ML-r2SCAN predicts that BaAu2P3 (P21/c) has a hole mass of 0.55 m_e.
an ML model of a calculation of effective masses (r2SCAN on HSE06's structure, without spin-orbit coupling) gives Ca2Si3CN4 (P21) a mean hole mass of 1.90 mₑ.
ML-r2SCAN gives triclinic FeAl7Mg8O20 (P-1) a hole mass of 16.2 m_e.
ML-r2SCAN+U predicts that Mn3NF3 (Pm-3m) has a hole mass of 1.61 m_e.
ML-r2SCAN+rVV10 gives tetragonal Be4As2S (P42/nmc) a hole mass of 0.40 m_e.
ML-r2SCAN+rVV10 predicts that monoclinic Re2AgTlO8 (C2/m) has a hole mass of 6.5 m_e.
ML-r2SCAN+rVV10 gives orthorhombic VSF3 (P212121) a hole mass of 4.7 m_e.
ML-r2SCAN+rVV10 gives trigonal Cd5CaP4 (P-3m1) a hole mass of 0.41 m_e.
ML-r2SCAN gives trigonal RbGaSe2O8 (P-3) a hole mass of 4.4 m_e.
ML-r2SCAN gives tetragonal Na2SrO4 (I-42d) a hole mass of 8.2 m_e.
ML-r2SCAN predicts that orthorhombic TaAg3F8 (C222) has a hole mass of 5.7 m_e.
ML-r2SCAN predicts that monoclinic LaKGe2O6 (C2/c) has a hole mass of 5.3 m_e.
ML-r2SCAN gives K3Bi2(AsO4)3 (C2/c) a hole mass of 5.1 m_e.
ML-r2SCAN+rVV10 gives orthorhombic C9H19AlN2 (Pmmn) a hole mass of 3.5 m_e.
ML-r2SCAN+rVV10 predicts that monoclinic C4H6N11NaO2 (C2/c) has a hole mass of 10.0 m_e.
ML-r2SCAN predicts that monoclinic Al2CaSi3O10 (Cc) has a hole mass of 11.9 m_e.